Machine-learning estimates, not calculations

Task: estimate the ML-HSE06 result for Nb on Al's site next to a vacancy of As in zinc-blende AlAs (F-43m).
Answer: pair binding energy (neutral pair from neutral constituents, energy released on pairing) 1.51 eV